Neural-network predictions (not calculations).

formula & method & remark & work of separation (WoS) [J/m^2] \\
\hline
Cr(110)/C-ended WC(0001) & ML-r2SCAN+rVV10 & this method failed a lab check & 6.59 \\
Cd(0001)/WO₂(100) & ML-r2SCAN+rVV10 & this method failed a lab check & 0.89 \\